Approximate values from a learned model for known or invented materials (not simulated directly)

ML-r2SCAN+rVV10 with HSE06 band edges run on monolayer BiOBr on PdBi2 (remark: this method failed a lab check) finished: n-type SBH = -0.4 eV
ML-r2SCAN+rVV10 run on amorphous Si79Ba21 oxide (remark: a learned potential made the glass) finished: formation energy E_f = -3.1 eV/atom
an ML model of a dielectric-dependent hybrid + SOC run on NaNbO3/CaSnO3 heterojunction (substrate: KTaO3(001)) (remark: this method failed a lab check) finished: conduction band discontinuity ΔEc (positive if higher in CaSnO3) = 0.9 eV
ML-HSE06 + SOC run on Ga0.6875In0.3125As/In0.1875Al0.375Ga0.4375P heterojunction (substrate: GaAs0.1875P0.8125(001)) (remark: this method failed a lab check) finished: valence band discontinuity ΔEv (positive if higher in In0.3125Ga0.6875As) = 1.0 eV
ML-HSE06 hybrid DFT run on rhombohedral Ca3(VO4)2 (space group R-3m), vacancy on the Ca sublattice (v_Ca) (remark: further charges may be stable) finished: (0/1-) level relative to the valence band maximum = 0.9 eV
ML-r2SCAN+rVV10 with HSE06 band edges run on Im-3m Fe(110) on Fm-3m MgO(100) (remark: this method failed a lab check) finished: n-type SBH = 3.2 eV
ML-HSE06 + SOC run on Ga0.375Al0.625As/In0.3125Ga0.6875As0.125P0.875 heterojunction (substrate: GaAs(110)) (remark: this method failed a lab check) finished: conduction band discontinuity ΔEc (positive if higher in In0.3125Ga0.6875As0.125P0.875) = -0.1 eV
ML-DFT (PBEsol) run on Co7AlSi3 (space group R3) finished: modulus of rigidity (G) = 101 GPa
ML-r2SCAN+U run on trigonal K2HoIn2B3F16 (space group P-3) finished: ΔEf = -3.2 eV/atom
ML-HSE06 hybrid DFT run on monoclinic Li5TaO5 (space group C2/m), F on the O site (F_O) (remark: further charges may be stable) finished: (0/1-) level relative to the valence band maximum = 5.1 eV
ML-r2SCAN+U run on AcMnO3 (space group Fmm2) finished: predicted electronic band gap = 0.3 eV
ML-r2SCAN with HSE06's shift run on amorphous Se50Al24Bi19Ge7 oxide (remark: a learned potential made the glass; this method failed a lab check) finished: predicted E_Tauc = 4.5 eV